YbWGe (No. 164) / ML-r2SCAN / optical absorption per unit volume of a small spherical particle in water between 700 and 1350 nm: 4.98 μm²/μm³
La₃NiGe₂ (No. 62) / ML-r2SCAN / cohesive energy per atom: 4.85 eV/atom
TlY₃O₆ (No. 5) / ML-HSE06 / refractive index: 2.00
BaRh2GaGe (P4/nmm) / ML-r2SCAN / Young's modulus E: 101 GPa
Bi₂NiSiO₆ (No. 146) / ML-r2SCAN / frequency of the highest longitudinal optical (LO) mode at the Γ point: 776 cm⁻¹
C₁₄H₉BrN₂ (No. 4) / ML-r²SCAN+rVV10 / energy separation ΔE to the next valence band: 0.001 eV
Al₂Pd₃Pt₄ (No. 35) / ML-r2SCAN / formation energy with SOC: -0.59 eV/atom
ZrCu₂ (No. 164) / ML-r2SCAN / minimum unscreened ħω_p over polarizations: 3.63 eV